Within ML-r2SCAN+rVV10, monolayer BiOI on Cr(100) is found to have a work per unit area to rigidly separate the interface of 1.43 J m⁻². Within ML-HSE06, the (100) surface of Cs3CoNi9O18 (space group P1) (from the bulk band edges) is found to have a VBM depth below vacuum of 4.98 eV. In4Ca2Te7Se (space group P2) was studied in ML-r2SCAN+rVV10 (remark: without LO-TO splitting), where its top zone-centre optical mode equals 233 cm^-1. Ca2AsI(10-11) deposited on Mo2N(001) was studied in ML-r2SCAN+rVV10 (remark: this method failed a lab check), where its ideal work of separation equals 1.07 J m⁻². the GaAs1−xSbx (x = 0.625)/GaAs1−xSbx (x = 0.6875) heterojunction grown on InP(001) was studied in ML-HSE06+SOC (remark: this method failed a lab check), where its valence band lineup (GaAs0.375Sb0.625 measured from GaAs0.3125Sb0.6875) equals -0.06 eV. Na5C3N6 (space group Im-3m) was studied in ML-r2SCAN, where its incompressibility equals 50.8 GPa. Within ML-r2SCAN+U+rVV10, UH2Br3 (space group C2) is found to have a formation enthalpy of -1.13 eV atom⁻¹. non-crystalline Te0.63Y0.26Ta0.11OxNy (N/(N+O) = 0.12) was studied in an ML model of a learned potential, where its mass density (ρ) equals 5.14 g/cm³.